formula	space group	method	result
CsRbY₄Si₂Se₁₁	#67	ML-r2SCAN + SOC	r2SCAN gap with the coupling 1.99 eV
Zn₅Ru₂Al₂	#74	ML-r2SCAN	resistivity times mean free path along best axis 16.3 ×10⁻¹⁶ Ω m²
Sr₈N₅H	#82	ML-HSE06	predicted band gap with spin-orbit coupling 2.19 eV
RbCu2Ga3O6	R-3m	ML-r2SCAN+U	largest spin moment within a sphere 0.79 μB